# A fitted model's guesses for materials that may not exist (not calculations)

| crystal | space group | method | remark | result |
|---|---|---|---|---|
| a-Si0.58Al0.42O1.172N0.412 | - | ML-r2SCAN+rVV10 | a learned potential made the glass | formation energy relative to the pure elements -2.49 eV/atom |
| Ti3Pd5 on ZnO(0001) | - | ML-r2SCAN with HSE06 band edges | this method failed a lab check | electron injection barrier -0.73 eV |
| Al1 Gd1 Ir2 (0001) surface | P6_3/mmc | ML-DFT (r2SCAN) | - | E_ads of CO (r2SCAN) -2.59 eV |
| trigonal GeO2(10-10)/orthorhombic TiSi(110) interface, fit 2 | - | ML-r2SCAN+rVV10 | this method failed a lab check | work of separation W_sep 2.68 J m-2 |
| Ge1 Hf6 Se12 V1 | Pma2 | ML-vdW-DF3-opt2 | - | predicted band gap 0.00 eV |
| Au1 S1 Se2 Sr1 Y1 | Cmcm | ML-DFT (r2SCAN) | - | formation energy -1.72 eV/atom |
| AlP/In0.5625Al0.4375As0.75P0.25 interface on In0.4375Ga0.5625As(001) | - | ML-HSE06+SOC | this method failed a lab check | CBO (In0.5625Al0.4375As0.75P0.25 − AlP) 0.34 eV |
| As2 Rb1 S4 | P-1 | ML-r2SCAN+rVV10 | without LO-TO splitting | highest Γ-point phonon frequency 452 cm^-1 |
| As1 Ba2 Co4 Ge3 (110) surface | Amm2 | ML-DFT (r2SCAN) | - | vacuum work function 3.16 eV |
| Au6 Cd2 Nb9 Si3 (031) surface | Amm2 | ML-DFT (r2SCAN) | - | vacuum work function 4.38 eV |
| Pd3 Pt1 Si4 | Pm | ML-hybrid DFT (HSE06) | - | predicted band gap 0.00 eV |
| Sb(0001)/GaPO4(01−12) stack | - | ML-r2SCAN+rVV10 with HSE06 band edges | - | electron injection barrier 2.20 eV |